Machine-learning estimates, not calculations

## Pnma ZrGe(001) on Pbam Y4C5(100)
ML-estimated r²SCAN+rVV10 results
work per unit area to separate the interface into two free surfaces: 1.48 J m-2

## MoSi2-type TaNi2(001)/defect chalcopyrite ZnAl2Se4(001) interface
ML-estimated r²SCAN+rVV10 results
remark: this method failed a lab check: work of separation
work per unit area to separate the interface into two free surfaces: 1.76 J m-2